Every entry in this file is a machine-learned estimate of what the listed functional would return, not a calculated or measured result. Some random noise has been added.

The ML-estimated HSE06 number for the binding energy of the complex (energy released on pairing) for neutral pair from neutral constituents of a vacant Cu site adjacent to Cu-site Na in cuprite (dicopper oxide) is 1.4 eV.
Question: For a pair made of a calcium substitutional on aluminum and a niobium interstitial in zinc-blende aluminum arsenide (F-43m), what is the association energy for neutral defects (positive = bound) in ML-estimated HSE06? Answer: about 2.03 eV.
The ML-estimated HSE06 binding energy (positive if they attract) (between neutral defects) for a defect pair of Zn on the Zr site and Cl on the O site in monoclinic ZrO2 (P21/c, monoclinic) is 5.7 eV.
According to ML-estimated HSE06, the pair binding energy (neutral defects, positive means attraction) for a H–Hf defect pair (H_i–Hf_i) in alpha-aluminum oxide equals 3.25 eV.
The pair binding energy for neutral pair from neutral constituents (positive if bound) for a complex of substitutional germanium and the carbon self-interstitial in diamond (C), according to ML-estimated HSE06, is about 0.3 eV.
Q: What is the ML-estimated HSE06 E_b (isolated defects minus complex) for neutral defects for a native molybdenum interstitial adjacent to an interstitial ruthenium atom (Mo_i–Ru_i) in molybdenite (moly disulfide) (P63/mmc)? A: about 1.2 eV.
The ML-estimated HSE06 value of the binding energy (positive if they attract) (between neutral defects) for interstitial O next to interstitial Ti in rutile SnO2 (P42/mnm) is 3.4 eV.
The ML-estimated HSE06 prediction for the complex binding energy for neutral defects (isolated defects minus complex) of interstitial Ta next to interstitial W in zinc-blende GaP (F-43m) is about 1.1 eV.
